# ML estimates for known or invented materials (not simulated directly)

[ML-r²SCAN+rVV10] KNaCuAsSe4 [I-4]: effective mass of a hole (m*h) = 1.22 mₑ